Estimated by a model fitted to DFT

* beta-Si3N4 (P63/m), interstitial Mn atom next to one Re atom in place of a host Si atom: ML-HSE06 stabilization energy of the pair in Re_Si(+1) + Mn_i(+1) → Re_Si–Mn_i(+2) 0.15 eV
* monoclinic HfO2 (P21/c), B_Hf-O_i pair: ML-predicted HSE06 binding energy for all-neutral constituents 1.45 eV
* bixbyite Y2O3, silicon replacing an oxygen atom next to a potassium interstitial: ML-estimated HSE06 binding energy (Fermi level at the conduction band's bottom) 0.64 eV
* wurtzite AlN, Cl on the N sublattice and a single Sn atom replacing Al on neighbouring sites: surrogate HSE06 complex binding energy with E_F at mid-gap -1.38 eV
* zinc-blende SiGe, K_i interstitial beside a Ge vacancy, an ordered alloy: estimated HSE06 binding energy (positive if they attract) (v_Ge(-3) + K_i(+1) → v_Ge–K_i(-2)) 1.83 eV
* anatase TiO2, Al_Ti-Fe_Ti complex: surrogate HSE06 pair binding energy for a Fermi level at mid-gap -0.04 eV
* alpha-quartz SiO2, Y at a site normally held by Si adjacent to the Si vacancy: ML-predicted HSE06 binding energy (positive if they attract) (Y_Si(+1) + v_Si(0) → Y_Si–v_Si(+1)) 4.04 eV
* 4H-SiC (P63mc), La on Si's site next to Si on C's site: ML-HSE06 complex binding energy, La_Si(+1) + Si_C(0) → La_Si–Si_C(+1) 1.25 eV
* C (Fd-3m), S_C substitution paired with an O_i interstitial: ML-estimated HSE06 energy lowering upon pairing, S_C(+1) + O_i(-2) → S_C–O_i(-1) 4.49 eV
* sinoite (Si2N2O), Ag replacing a Si atom paired with Ag in place of one Si atom: ML-estimated HSE06 binding energy (positive if they attract) (Ag_Si(-1) + Ag_Si(-1) → Ag_Si–Ag_Si(-2)) 0.58 eV
* zinc-blende GaSb, interstitial cobalt paired with interstitial fluorine: estimated HSE06 binding energy with the Fermi level at the valence band's top 0.28 eV
* rhombohedral LaAlO3, one C atom in place of a host O atom with a single Al vacancy as its nearest neighbour: ML-estimated HSE06 energy gain upon C_O(+6) + v_Al(-3) → C_O–v_Al(+3) 5.39 eV